{"compound": "HgO6Sr2W", "space_group": "C2/m", "method": "ML-r²SCAN", "r2SCAN high-frequency relative permittivity": 4.68}
{"compound": "Ni2OBr2", "space_group": "Fddd", "method": "ML-HSE", "ε_∞": 4.51}
{"compound": "CaClFeO2", "space_group": "C2/m", "method": "ML-r2SCAN+U and HSE06", "ε_∞": 3.55}
{"compound": "BiP3S6", "space_group": "Pmn2_1", "method": "ML-r²SCAN", "r2SCAN high-frequency relative permittivity": 8.2}
{"compound": "O8TiZr3", "space_group": "Pnma", "method": "ML-r²SCAN", "ε_∞": 5.33}
{"compound": "AgBiTe4·H2Te", "space_group": "P-1", "method": "ML-HSE", "ε_∞": 13.2}
{"compound": "BaInO4Sc", "space_group": "P2_1/c", "method": "ML-r²SCAN", "r2SCAN high-frequency relative permittivity": 4.16}
{"compound": "CoMgO12V4", "space_group": "C2", "method": "ML-HSE06, on the structure from r2SCAN+U", "ε_∞": 3.85}
{"compound": "Fe12GeSe20", "space_group": "I23", "method": "ML-r²SCAN", "r2SCAN high-frequency relative permittivity": 13.7}
{"compound": "orthorhombic GaLiS2", "method": "ML-HSE", "ε_∞": 4.41}
{"compound": "CdCl12Cs4P2", "space_group": "R-3m", "method": "ML-HSE", "ε_∞": 3.35}
{"compound": "BiF5Mn", "space_group": "C2/c", "method": "ML-HSE", "ε_∞": 2.53}